Compound	Symmetry	Method	Remark	Result
P6̄m2 NbN(101̄1) on Pnma Sr₃GeO(010)	-	ML-r²SCAN+rVV10 with HSE06 band edges	this method failed a lab check	n-type Schottky barrier height 0.6 eV
Ba₃CaZn₈As₂P₆	C2, No. 5	ML-r²SCAN	-	incompressibility 61 GPa
GdCuO₃	Pnma, No. 62	ML-r²SCAN+U+rVV10	-	shear modulus G 64 GPa
Pcca BiGaO₃(100)/P4/mbm KAlF₄(001) interface	-	ML-r²SCAN+rVV10	this method failed a lab check	ideal work of separation 0.4 J m⁻²